Estimated by a model fitted to DFT

## cubic Yb(110)/trigonal Ti$_3$O(10$\bar{1}$0)
estimated r2SCAN+rVV10 results
separation work: 1.8 J/m2

## Li(110) on top of CoSi(110)
estimated r2SCAN+rVV10 results
remark: this method has passed no lab check, and failed one on pairs that react
ideal work of separation (W$_{sep}$): 2.25 J/m2

## Fd-3m HfW2(111) on P63/mmc Mg(0001)
estimated r2SCAN+rVV10 results
separation work: 3.65 J/m2

## CuZn(110) on top of MgB-terminated MgB$_2$(10$\bar{1}$4)
estimated r2SCAN+rVV10 results
remark: this method has passed no lab check, and failed one on pairs that react
ideal work of separation (W$_{sep}$): 2.25 J/m2

## A15 Nb$_3$Te(110)/face-centered cubic Au(100)
estimated r2SCAN+rVV10 results
separation work: 4.12 J/m2

## P63/mmc Nb2AlC(0001) on Im-3m Mo(100)
estimated r2SCAN+rVV10 results
separation work: 4.94 J/m2

## R-3 Pd20Te7(11-20) on Fm-3m KBr(110)
estimated r2SCAN+rVV10 results
remark: this method failed a lab check: work of separation
separation work: 0.44 J/m2

## tetragonal Pt$_3$Ge(101)/trigonal AlPO$_4$(0001)
estimated r2SCAN+rVV10 results
remark: this method failed a lab check: work of separation
separation work: 1.33 J/m2